Rough figures, taken from calculations and perturbed at random

Compound	Case	Method	E_bind for neutral defects (isolated defects minus complex) [eV]
α-quartz SiO2	Ge_Si–Na_i complex	approximate HSE06	1.49